Estimates for ideal, clean interfaces

Pm-3m LaPd3(111) on P-3m1 NiTe2(0001) / surrogate r2SCAN+rVV10 / work of separation: 1.6 J/m²
Ti (0001) deposited on trigonal boria-structured B2O3 (01−11) / surrogate r2SCAN+rVV10 (remark: this method failed a lab check: a work of adhesion's change between two substrates) / work of separation: 1.38 J/m²
Fm-3m YH2(111) on I41/amd TiO2(101) / surrogate r2SCAN+rVV10 (remark: this method failed a lab check: work of separation) / work of separation: 1.61 J/m²
Pmc21 AlGaN2 (100) [wurtzite (11-20)] on a Pbca HfO2 (011) substrate / surrogate r2SCAN+rVV10 / work of separation: 2.07 J/m²
Pnnm Zr2Se(010) on Fm-3m GeTe(111) / surrogate r2SCAN+rVV10 (remark: this method failed a lab check: work of separation) / work of separation: 1.9 J/m²
Pm-3m MgPd (111) on a Fm-3m HfB12 (100) substrate / surrogate r2SCAN+rVV10 / work of separation: 3.11 J/m²
Pbcn FeAl3Si2 (001) on a Fm-3m Au (100) substrate / surrogate r2SCAN+rVV10 / work of separation: 3.55 J/m²
P63/mmc Mg (10-11) on a P-3m1 BaMg2Bi2 (10-11) substrate / surrogate r2SCAN+rVV10 (remark: this method failed a lab check: work of separation) / work of separation: 0.68 J/m²
P6/mmm YSi2(11-20) on P-1 CaGe2O5(010) / surrogate r2SCAN+rVV10 (remark: this method failed a lab check: work of separation) / work of separation: 0.75 J/m²
P-6m2 WC (11-20) on a Fm-3m DyH2 (111) substrate / surrogate r2SCAN+rVV10 / work of separation: 2.75 J/m²
Pm-3m VTc (110) on a Fd-3m MgCu2 (111) substrate / surrogate r2SCAN+rVV10 / work of separation: 3.72 J/m²
P4/nmm BaZrN2 (001) on a Fd-3m ZnGa2O4 (100) substrate / surrogate r2SCAN+rVV10 / work of separation: 1.91 J/m²
Cmcm HfSi2 (010) on a P-6m2 WC (10-10) substrate / surrogate r2SCAN+rVV10 / work of separation: 4.09 J/m²
Pnma Cr3C2(101) on I4/mmm Sr2TiO4(110) / surrogate r2SCAN+rVV10 (remark: this method failed a lab check: work of separation) / work of separation: 1.53 J/m²
Pnma Ni3B(010) on Pm-3m Pd3Sn(110) / surrogate r2SCAN+rVV10 / work of separation: 3.51 J/m²
Cmcm YSi(010) on Fm-3m Al(111) / surrogate r2SCAN+rVV10 / work of separation: 1.84 J/m²
Sr (111) deposited on BN (0001) (layered boron nitride type) / surrogate r2SCAN+rVV10 (remark: this method failed its lab check) / work of separation: 0.26 J/m²
F-43m AlAs (100) on a Cmc21 BaZnF4 (010) substrate / surrogate r2SCAN+rVV10 / work of separation: 0.9 J/m²
Fm-3m Co (111) on a Fm-3m PaN (111) substrate / surrogate r2SCAN+rVV10 / work of separation: 5.14 J/m²
P6/mmm MgB2 (10-10) on a P6/mmm NbB2 (10-11) substrate / surrogate r2SCAN+rVV10 / work of separation: 3.3 J/m²
Ibam SiS2 (010) on a R-3m LiCoO2 (10-14) substrate / surrogate r2SCAN+rVV10 / work of separation: 0.41 J/m²
I4/m Nb4N5 (100) on a Pm-3m LiTl (100) substrate / surrogate r2SCAN+rVV10 / work of separation: 1.91 J/m²
P4/mbm Hf3Si2(100) on P-3m1 CaMg2N2(10-11) / surrogate r2SCAN+rVV10 (remark: this method failed a lab check: work of separation) / work of separation: 2.35 J/m²
Im-3m Mo (110) on a Fd-3m YNi2 (110) substrate / surrogate r2SCAN+rVV10 / work of separation: 4.29 J/m²